cubic double perovskite Sr2AlNbO6, migration of the Sr vacancy, ion charge: 2, path: the easiest by ML-HSE06 on a learned potential's paths => E_mig 4.3 eV